## Bi2NiAs2 [C2/m, No. 12]
ML-r²SCAN+rVV10 results
C66: 17 GPa

## Zn3Pd2Y4 [C2/m, No. 12]
ML-r2SCAN meta-GGA results
C66: 35 GPa

## CrHgYSe4 [Imma, No. 74]
ML-r2SCAN meta-GGA results
C66: 17 GPa

## SrLa4Se5 [I4cm]
ML-r²SCAN+rVV10 results
C66: 55 GPa

## BiPt5Fe [P4/mmm, No. 123]
ML-r2SCAN meta-GGA results
C66: 88 GPa

## PdTeO4 [Pca21, No. 29]
ML-r2SCAN meta-GGA results
C66: 75 GPa

## InGaPd9Pt [Pmma]
ML-r2SCAN meta-GGA results
C66: 68 GPa

## SnRuP [P21/c, No. 14]
ML-r2SCAN meta-GGA results
C66: 88 GPa

## Ga3NaS5 [P21/c, No. 14]
ML-r²SCAN+rVV10 results
C66: 13 GPa

## Rh3CoGaAl3Sc4 [P-4m2, No. 115]
ML-r2SCAN meta-GGA results
C66: 60 GPa

## Mg2NiRhP2 [Ibam]
ML-r2SCAN meta-GGA results
C66: 47 GPa

## BaMg11Zn [C2/m]
ML-r2SCAN meta-GGA results
C66: 24 GPa